Crystal, Space group, Method, Result
K4S11SeTl8Y4, "Pm, No. 6", ML-DFT (r2SCAN), r2SCAN-calculated ε_inf 6.2
Br2CuMn2O6Ti2, "Fdd2, No. 43", "ML-HSE06, on the structure from r2SCAN+U", high-frequency dielectric constant 4.6